Estimated by a model fitted to DFT

- Pbcn W2C(111) on Im-3m Na(110): ML-predicted r2SCAN+rVV10 separation work 1.5 J m-2
- Nb4N5(001) on a SnTe(100) substrate: ML-predicted r2SCAN+rVV10 (remark: this method failed a lab check: work of separation) separation work 0.9 J m-2
- P21/c Pb2O3(10-2) on Fdd2 Au2O3(010): ML-predicted r2SCAN+rVV10 separation work 1.8 J m-2
- SrTl(100) on a trigonal La2O3(0001) substrate: ML-predicted r2SCAN+rVV10 (remark: this method failed a lab check: work of separation) separation work 0.8 J m-2